According to ML-HSE06+D3, Bi<sub>2</sub>Cs<sub>3</sub>Se<sub>6</sub>Y (space group C2/m) has a predicted E<sub>gap</sub> of 2.4 eV.

According to ML-r2SCAN+rVV10 with HSE06 band edges, NbFeSb(110) [F-43m] on a CuBSe<sub>2</sub>(101) [I-42d] substrate has a valence band discontinuity ΔE<sub>v</sub> (positive if higher in NbFeSb) of 0.2 eV.

At the ML-r2SCAN meta-GGA level, amorphous Sn<sub>0.49</sub>Zn<sub>0.36</sub>In<sub>0.09</sub>Ge<sub>0.06</sub>O<sub>1.595</sub> (remark: a learned potential made the glass) shows a DC dielectric constant of 14.

At the ML-r2SCAN meta-GGA level, P in hcp Co at 450 K shows a free energy of grain boundary segregation of -0.8 eV.

At the ML-r2SCAN meta-GGA level, Al<sub>4</sub>NiZn (space group P4/mmm) shows a predicted E<sub>gap</sub> of 0.0 eV.

At the ML-RPBE level, BiHfMg<sub>14</sub>(11-22) surface (space group P-6m2) shows a ΔE_N (RPBE) of -1.3 eV.

According to ML-HSE06 hybrid DFT, the (010) surface plane of MgTe (magnesium telluride) (space group Pmmn) (from the bulk band edges) has an IP of 6.3 eV.

At the ML-r2SCAN+rVV10 with HSE06 band edges level, Ca<sub>2</sub>SiO<sub>4</sub>(010) [Pnma] covered by Ag(100) [Fm-3m] (remark: this method failed a lab check) shows an E<sub>c</sub> − E<sub>F</sub> at the interface of 2.5 eV.

At the ML-r2SCAN meta-GGA level, Bi<sub>3</sub>O<sub>12</sub>Sc<sub>3</sub>W (space group Imm2) shows a static dielectric constant κ of 48.

At the ML-r2SCAN meta-GGA level, AcPdH3 (space group Pm-3m) shows a compression modulus of 97 GPa.

According to ML-r2SCAN meta-GGA, a neutral tellurium-site vacancy in AgSn<sub>4</sub>Te<sub>8</sub>V (space group R3m) (Te-rich) has an E<sub>form</sub> of 1.0 eV.

At the ML-r2SCAN+rVV10 level, amorphous Zr39Hf36Al25 oxide (remark: a learned potential made the glass) shows a mass density of 6.6 g/cm³.

At the ML-r2SCAN meta-GGA level, Al<sub>4</sub>Ge<sub>3</sub>Mg<sub>2</sub>MnO<sub>16</sub> (space group P3m1) (at 300 K) shows a monoisotopic lattice thermal conductivity of 19 W m-1 K-1.

At the ML-r2SCAN meta-GGA level, Ba<sub>3</sub>Ir<sub>4</sub>Si (space group R-3m) shows a compression modulus of 69 GPa.

At the ML-r2SCAN meta-GGA level, BaGaLaO<sub>4</sub> (space group I4mm) shows a modulus of elasticity in shear of 65 GPa.

According to ML-HSE06, on the structure from r2SCAN+U+rVV10, Cr<sub>2</sub>MnMo<sub>3</sub>O<sub>15</sub> (space group P4/n) has a high-frequency relative permittivity of 4.0.